KLi6IrO6 [R-3m], neutral K vacancy, K-rich by ML-r²SCAN → defect formation enthalpy ΔH_f 2.36 eV
Ti5CoSe10 [P-1, triclinic], neutral V_Ti center, Ti-rich conditions by ML-r²SCAN → defect formation enthalpy ΔH_f 3.93 eV
VTmS3 [Pnma, orthorhombic], neutral v_S center, S-rich conditions by ML-r²SCAN → defect formation enthalpy ΔH_f 2.77 eV
Zn3Ni2 [I4/mmm, tetragonal], neutral V_Ni center, Ni-rich conditions by ML-r²SCAN → defect formation enthalpy ΔH_f 0.83 eV
HgZn4MnTe6 [C2/c, monoclinic], neutral V_Hg center, Hg-rich conditions by ML-r2SCAN+rVV10 → defect formation enthalpy ΔH_f 1.21 eV
AlCd2AgTe4 [I-42m, tetragonal], neutral V_Te center, Te-rich conditions by ML-r2SCAN+rVV10 → defect formation enthalpy ΔH_f 2.71 eV
MoY3N5 [I4/mcm, tetragonal], neutral V_N center, N-rich conditions by ML-r²SCAN → defect formation enthalpy ΔH_f 1.89 eV
InAuSe2 [Cc, monoclinic], neutral V_Se center, Se-rich conditions by ML-r²SCAN → defect formation enthalpy ΔH_f 1.78 eV
Ta4CN3 [Fmm2], neutral N vacancy, N-rich by ML-r²SCAN → defect formation enthalpy ΔH_f 3.16 eV
LiFeP2O7 [P21/m], neutral P vacancy, P-rich by ML-r2SCAN+U → defect formation enthalpy ΔH_f 11.55 eV
PtTiO4 [I4_1md, tetragonal], neutral V_Pt center, Pt-rich conditions by ML-r²SCAN → defect formation enthalpy ΔH_f 5.48 eV
SnHg3H4 [P-1, triclinic], neutral V_H center, H-rich conditions by ML-r²SCAN → defect formation enthalpy ΔH_f 0.32 eV
Sc3BiS6 [P2_1/m, monoclinic], neutral V_Sc center, Sc-rich conditions by ML-r2SCAN+rVV10 → defect formation enthalpy ΔH_f 7.93 eV
Ca9Ge2Ni4O14 [C2/c, monoclinic], neutral V_O center, O-rich conditions by ML-r²SCAN → defect formation enthalpy ΔH_f 4.44 eV
ThAl2CaO6 [P2_1/m, monoclinic], neutral V_O center, O-rich conditions by ML-r²SCAN → defect formation enthalpy ΔH_f 7.00 eV
RuGaSbO6 [P4_2nm, tetragonal], neutral V_Ru center, Ru-rich conditions by ML-r²SCAN → defect formation enthalpy ΔH_f 6.12 eV
Zn3Mg4O7 [Cmmm, orthorhombic], neutral V_O center, O-rich conditions by ML-r2SCAN+rVV10 → defect formation enthalpy ΔH_f 5.36 eV
ordered Na0.5Cs0.5AsS2 [P1, triclinic], neutral V_S center, S-rich conditions by ML-r²SCAN → defect formation enthalpy ΔH_f 0.95 eV
NaSbSe2 [R-3m, rhombohedral], neutral V_Sb center, Sb-rich conditions by ML-r2SCAN+rVV10 → defect formation enthalpy ΔH_f 2.11 eV
CrMgO4 [P2_1/c, monoclinic], neutral V_Cr center, Cr-rich conditions by ML-r²SCAN → defect formation enthalpy ΔH_f 10.65 eV
AuSn [Cmcm, orthorhombic], neutral V_Sn center, Sn-rich conditions by ML-r²SCAN → defect formation enthalpy ΔH_f 0.59 eV
ordered PbZr0.75Hf0.25O3 [I4mm, tetragonal], neutral V_O center, O-rich conditions by ML-HSE → defect formation enthalpy ΔH_f 5.00 eV
BiGa3O7 [Cmcm, orthorhombic], neutral V_O center, O-rich conditions by ML-r²SCAN → defect formation enthalpy ΔH_f 1.30 eV
SrBiO5As [P-1, triclinic], neutral V_As center, As-rich conditions by ML-r2SCAN+rVV10 → defect formation enthalpy ΔH_f 8.54 eV